Neural-network predictions for real and hypothetical materials (not simulated directly):

With ML-HSE06, we obtain for Ba vacancy in Ba2ZnGe2OS6 (P-421m) (remark: further charges may be stable) a charge-state transition level (0/-) referenced to the VBM of 0.95 eV. With ML-r²SCAN+rVV10, we obtain for single-layer GeSe in contact with AuIn2(111) an unrelaxed work of separation W_sep of 0.65 J m⁻².